Values estimated by a neural network for real and hypothetical materials:

We ran ML-DFT-HSE06 on In incorporated on the Si sublattice (In_Si) in SiSe2 (R-3) (remark: further charges may be stable) and found that its trap level E_t − E_v (-1/0) is 0.8 eV.

When C incorporated on the O sublattice (C_O) in ordered Sr0.5Ca0.5HgO2 (R-3m) is calculated with ML-DFT-HSE06 (remark: further charges may be stable), the trap level E_t − E_v (-1/0) is 3.0 eV.

We ran ML-r2SCAN+rVV10 with HSE06 band edges on Sb at a substitutional site (Sb_Te) in Te (P3_121) (remark: further charges may be stable) and found that its trap level E_t − E_v (-1/0) is 0.0 eV.

We ran ML-DFT-HSE06 on the Mg self-interstitial (Mg_i) in ordered MgBe2Te0.75Se2.25 (R-3) (remark: further charges may be stable) and found that its trap level E_t − E_v (-1/0) is 3.0 eV.

We ran ML-DFT-HSE06 on C incorporated on the Al sublattice (C_Al) in AlRb2F5 (P4/mmm) (remark: further charges may be stable) and found that its trap level E_t − E_v (-1/0) is 6.3 eV.

When S incorporated on the F sublattice (S_F) in LiAsF6 (R-3) is calculated with ML-DD-RSH-CAM (remark: further charges may be stable), the trap level E_t − E_v (-1/0) is 9.0 eV.

We ran ML-r2SCAN+rVV10 with HSE06 band edges on Mn incorporated on the Te sublattice (Mn_Te) in Bi3SbTe6 (R-3m) (remark: further charges may be stable) and found that its trap level E_t − E_v (-1/0) is 0.2 eV.

When Co incorporated on the Mg sublattice (Co_Mg) in MgBa2C6O6N6 (R-3) is calculated with ML-DD-RSH-CAM (remark: further charges may be stable), the trap level E_t − E_v (-1/0) is 6.0 eV.

When C on Sb's site in Al2BiSb (I-42d) is calculated with ML-DFT-HSE06 (remark: further charges may be stable), the trap level E_t − E_v (-1/0) is 0.0 eV.

When interstitial O in SrSi2O5 (C2/c) is calculated with ML-DD-RSH-CAM (remark: further charges may be stable), the trap level E_t − E_v (-1/0) is 4.6 eV.

We ran ML-r2SCAN+rVV10 with HSE06 band edges on Li on Cd's site in ZnCd4S5 (C2/c) (remark: further charges may be stable) and found that its trap level E_t − E_v (-1/0) is 0.2 eV.

When O on N's site in Ca(N3)2 (Fddd) is calculated with ML-r2SCAN with HSE06 band edges (remark: further charges may be stable), the trap level E_t − E_v (-1/0) is 2.8 eV.

When Mg incorporated on the Sc sublattice (Mg_Sc) in TiSc2CaO6 (R3) is calculated with ML-r2SCAN with HSE06 band edges (remark: further charges may be stable), the trap level E_t − E_v (-1/0) is 1.0 eV.

We ran ML-DD-RSH-CAM on Si incorporated on the B sublattice (Si_B) in BN (P6_3/mmc) (remark: further charges may be stable) and found that its trap level E_t − E_v (-1/0) is 4.5 eV.

We ran ML-DFT-HSE06 on Ta on Mo's site in MoTe2 (P-6m2) (remark: further charges may be stable) and found that its trap level E_t − E_v (-1/0) is 0.2 eV.

We ran ML-r2SCAN with HSE06 band edges on S on I's site in Sr3NI3 (P21/m) (remark: further charges may be stable) and found that its trap level E_t − E_v (-1/0) is 1.0 eV.

We ran ML-r2SCAN with HSE06 band edges on a Na monovacancy (V_Na) in PbNa2F6 (P-31m) (remark: further charges may be stable) and found that its trap level E_t − E_v (-1/0) is 2.3 eV.

We ran ML-r2SCAN with HSE06 band edges on O vacancy in YTaO4 (C2/c) (remark: further charges may be stable) and found that its trap level E_t − E_v (-1/0) is 5.1 eV.

We ran ML-DD-RSH-CAM on Ga vacancy in AuGaSiO5 (Aem2) (remark: further charges may be stable) and found that its trap level E_t − E_v (-1/0) is 2.8 eV.

We ran ML-DFT-HSE06 on N incorporated on the O sublattice (N_O) in Hf2MgO5 (Cmcm) (remark: further charges may be stable) and found that its trap level E_t − E_v (-1/0) is 2.1 eV.

When an As-on-Al antisite defect (As_Al) in AlSr3As3 (Cmce) is calculated with ML-r2SCAN+rVV10 with HSE06 band edges (remark: further charges may be stable), the trap level E_t − E_v (-1/0) is 1.3 eV.

When an O monovacancy (V_O) in ordered Ge0.75Sn0.25O2 (P3_221) is calculated with ML-DD-RSH-CAM (remark: further charges may be stable), the trap level E_t − E_v (-1/0) is 6.7 eV.

When Mg incorporated on the Sb sublattice (Mg_Sb) in GaIr2Nb2Sb (I-42d) is calculated with ML-r2SCAN with HSE06 band edges (remark: further charges may be stable), the trap level E_t − E_v (-1/0) is 0.0 eV.

When C on As's site in Ba3As14 (P21/c) is calculated with ML-DFT-HSE06 (remark: further charges may be stable), the trap level E_t − E_v (-1/0) is 0.6 eV.

When N on S's site in Cu2Ga2SeS3 (C2) is calculated with ML-r2SCAN with HSE06 band edges (remark: further charges may be stable), the trap level E_t − E_v (-1/0) is 0.3 eV.

When In incorporated on the Sn sublattice (In_Sn) in SnCdAg2SeS3 (Cm) is calculated with ML-r2SCAN+rVV10 with HSE06 band edges (remark: further charges may be stable), the trap level E_t − E_v (-1/0) is 0.1 eV.

When Li incorporated on the Sr sublattice (Li_Sr) in PtMgSr3O6 (R-3c) is calculated with ML-r2SCAN with HSE06 band edges (remark: further charges may be stable), the trap level E_t − E_v (-1/0) is 0.9 eV.

When Zr on Sc's site in YScO3 (P63cm) is calculated with ML-r2SCAN with HSE06 band edges (remark: further charges may be stable), the trap level E_t − E_v (-1/0) is 4.6 eV.

We ran ML-r2SCAN+rVV10 with HSE06 band edges on Ag incorporated on the S sublattice (Ag_S) in YRbS2 (R-3m) (remark: further charges may be stable) and found that its trap level E_t − E_v (-1/0) is 2.6 eV.

We ran ML-DFT-HSE06 on N incorporated on the O sublattice (N_O) in CdC2O4 (C2) (remark: further charges may be stable) and found that its trap level E_t − E_v (-1/0) is 2.2 eV.

We ran ML-r2SCAN with HSE06 band edges on C incorporated on the O sublattice (C_O) in Li3PO4 (Pmn2_1) (remark: further charges may be stable) and found that its trap level E_t − E_v (-1/0) is 5.0 eV.

When a Pd monovacancy (V_Pd) in Pd3Pa3Sb4 (I-43d) is calculated with ML-r2SCAN with HSE06 band edges (remark: further charges may be stable), the trap level E_t − E_v (-1/0) is 0.3 eV.